According to ML-r²SCAN, La4Cu3Ag (space group Pmm2) has an incompressibility of 50 GPa. According to ML-GGA-PBEsol, TaW₄Ru (space group P4mm) has a ΔEf of 0.0 eV/atom. According to ML-r²SCAN, Mo3Ti on amorphous Al2O3 (remark: a learned potential made the glass) has a work of separation W_sep without relaxation of 2.7 J/m². At the ML model of the study of adsorption in HSE06+D4 (starting from r2SCAN's structures) level, the (102) surface of CuMgO₂ (space group I-42d) shows a H adsorption energy (HSE06+D4) of -1.4 eV. At the ML-r²SCAN level, Y9Ti3Pd10 (space group I-4c2) shows a ΔEf of -0.7 eV/atom. At the ML-r2SCAN+rVV10 level, 1L-h-BN/NbSe₂ shows an ideal work of separation (unrelaxed) of 0.3 J/m². According to ML-r2SCAN+rVV10, a rhombohedral NiS(11-20)/orthorhombic RuP₂(101) junction (remark: this method failed a lab check) has a work of separation of 1.9 J/m². At the ML-r2SCAN+rVV10 level, the Pt(111)/CaF₂(111) (fluorite type) interface (remark: this method failed a lab check) shows a work of separation of 0.5 J/m². At the ML-r2SCAN+rVV10 level, La₃GaSb₄ (space group P6/mmm) shows a ΔEf of -1.1 eV/atom. According to ML-r²SCAN, Nb₃Os/Ge(001) has a γ_int of 0.8 J/m². At the ML-r2SCAN+U and HSE06 level, Ba₂Co(SeO₃)₂Cl₂ (space group P2₁/c) shows a high-frequency dielectric constant ε∞ of 3.3. According to ML-r²SCAN, Ta3Ir12As2 (space group C222) has a predicted bandgap energy of 0.0 eV. At the ML-r²SCAN level, the (110) surface of Cs₃HgBr₅ (space group I4/mcm) shows an E_surf of 0.1 J/m². At the ML-HSE level, the (210) surface of CeP2O7 (space group Pa-3) (from the bulk band edges) shows an IP of 9.6 eV. At the ML-r2SCAN with HSE06 band edges level, the point defect La_Ba in BaTi₂O₅ (space group Pnma) (remark: further charges may be stable) shows a donor level (+1/0) above Ev of 4.0 eV. At the ML-r2SCAN+rVV10 level, Ba2PtSn6 (space group Amm2) shows a predicted bandgap energy of 0.0 eV. According to ML-r2SCAN+rVV10 with HSE06 band edges, cubic TiRu(111)/orthorhombic CdP₂(100) (remark: this method failed a lab check) has a Schottky barrier to the conduction band of 0.9 eV. At the ML-RPBE level, the (112) surface of YMg₆Ga₂ (space group P4/mmm) shows an adsorption energy of atomic hydrogen at the GGA-RPBE level of -0.3 eV. At the ML-r2SCAN+rVV10 level, CH5N3 (space group P212121) shows a shear modulus μ of 8 GPa. According to ML-r²SCAN, a pair of Fe_Zn and Zn_Fe antisite defects in Zr₄FeZn (space group P4/mcc) (charge: 0) has a swap energy ΔE_swap for two nearby atoms of 0.1 eV. At the ML-r2SCAN+rVV10 with HSE06 band edges level, F-43m CdTe(110) on P-3m1 Cs2PtC2(10-10), fit 2 shows a ΔEv (CdTe relative to Cs₂PtC₂) of -1.7 eV. At the ML-r2SCAN+rVV10 level, R3m Sb2TeSe2(0001) on Fm-3m LiH(100) (remark: this method failed a lab check) shows a work of separation of 0.2 J/m². At the ML-r2SCAN with HSE06 band edges level, HfN on Si(001), with segregated In (remark: this method failed a lab check) shows a Schottky barrier to the conduction band of 0.5 eV. According to ML-r²SCAN, an isolated Sb solute atom in face-centered cubic Mg has an enthalpy of dissolution of the solute from its elemental form of -0.4 eV. At the ML-r²SCAN level, amorphous SiO2/HfO2 with an oxide layer of 75% W and 25% Be (remark: a learned potential made the glass; this method failed a lab check; the HfO2 is largely crystalline) shows a threshold voltage shift of -0.08 V. At the ML-HSE level, CoPdP₂O₇ (space group C2) shows a high-frequency dielectric constant ε∞ of 3.6. According to ML-r²SCAN, Ca4Rh7P6 (space group Im-3m) has an incompressibility of 135 GPa. According to ML-HSE06 on a learned potential's paths, Mg vacancy hopping in MgSrO₂ (space group Pmc2₁) (ion charge: 2, path: the easiest) has an activation energy for migration of 1.6 eV. According to ML-r2SCAN with HSE06 band edges, TaSi₂/H-terminated diamond(001) (remark: this method failed a lab check) has a Schottky barrier to the conduction band of 4.9 eV. According to ML-r2SCAN+U, the (1-21) surface of Sr₂Fe₂Ti₂VO₄(PO₄)₅ (space group P1) has an E_surf of 0.8 J/m². According to ML-r2SCAN+rVV10, WV₃Te₂S₆ (space group P-6m2) has a predicted bandgap energy of 0.0 eV. According to ML-r²SCAN, Na₃ScRh₂O₆ (space group C2/m) (remark: without LO-TO splitting) has a top zone-centre optical mode of 568 cm^-1.